Estimates, from a fitted model

Columns: ML-estimated thermal conductivity [W/(m K)]; ML-estimated melting temperature [kelvin]; ML-estimated coefficient of linear thermal expansion [10⁻⁶/K]; ML-estimated formation enthalpy [eV/at.]
Al0.85Si0.15 (Pnnm, No. 58) | 95, 818, 19.6, -0.02
EuSO3 | 3.67, 1227, 12.9, -2.50
YAsSe3.92S0.08 | 1.33, 1071, 13.1, -0.89
Nb2TaO4 (C2/m) | 3.63, 2032, 6.3, -2.55
ZrI3.18Ag0.05 | 0.71, 877, 27.3, -1.09
Gd3Yb2Ga3S12 | 1.37, 1542, 9.6, -1.78
K3.5Rb0.5Ru2OCl10 | 0.68, 652, 33.3, -1.51
ISbSCl2 | 0.59, 425, 28.1, -0.48
Ga0.5Fe1.5O3 | 8.3, 1691, 9.6, -1.82
TlLiF4 (C2/c, No. 15) | 1.83, 800, 22.4, -2.34
CsCa2Cl5 | 1.15, 1026, 28.1, -2.66
CuCo0.51S4Sn1.49 | 0.99, 1066, 11.9, -0.53
LiY0.11Lu0.89F4 | 4.01, 1135, 14.1, -4.03
ZnS0.03O0.97 | 21.6, 2062, 4.6, -1.80
GdPSe | 2.11, 1810, 11.7, -1.58
Cs3La2I6H3 | 0.79, 955, 29.8, -1.46